MgCdS2 (space group R3m); ML-r²SCAN; predicted minimum direct band gap 2.43 eV